Machine-learning estimates, not calculations

TiTc(111) (Pm3̄m)/TiRu(111) (Pm3̄m) interface / surrogate r2SCAN+rVV10 / work of separation 6.9 J/m²
Pt₂B(0001) (P6₃/mmc)/TiAl₃(112) (I4/mmm) interface / surrogate r2SCAN+rVV10 / work of separation 4.1 J/m²
BiI₃(0001) (R3̄)/Ar(111) (Fm3̄m) interface / surrogate r2SCAN+rVV10 / work of separation 0.1 J/m²
Cmcm Pd3Te2(010) on I4/mmm Ba2PbO4(001) / surrogate r2SCAN+rVV10 (remark: this method failed a lab check: work of separation) / work of separation 1 J/m²